Task: estimate the ML-r2SCAN with HSE06 band edges result for N on Te's site in Ba2CrTeO6 in Fm-3m (in the growth that favours it most) (remark: further charges may be stable).
Answer: formation energy (E_F = E_g/2) 5.11 eV

Q: What does an ML model of the study of a defect (r2SCAN, against HSE06's band edges) give for an antimony-on-lead substitution in Sn3PbO5 in #4 (remark: further charges may be stable)?
A: The defect formation energy at mid-gap under the most favorable growth conditions is 0.42 eV.

Q: What does ML-r2SCAN with HSE06 band edges give for a holmium-on-zinc substitution in Zn3TeS2 in #9 (defect formation energy minimized over growth conditions) (remark: further charges may be stable)?
A: The formation energy (E_F = E_g/2) is 1.27 eV.

Task: estimate the ML-r2SCAN with HSE06 band edges result for P on Na's site in NaZnP in P63/mmc (in the growth that favours it most) (remark: further charges may be stable).
Answer: formation energy (E_F = E_g/2) 1.98 eV